Q: What does ML-r2SCAN give for the a-ZrO2/CaRu interface, with 7 interfacial O atoms per nm² (remark: a learned potential made the glass)?
A: The work of separation with slabs frozen at the interface geometry is 3.13 J m⁻².

Task: estimate the ML-r2SCAN+rVV10 result for melt-quenched amorphous lutetium zirconium tantalum oxynitride (Lu0.75Zr0.17Ta0.08O0.867N0.532) (remark: a learned potential made the glass).
Answer: formation energy relative to the pure elements -2.88 eV atom⁻¹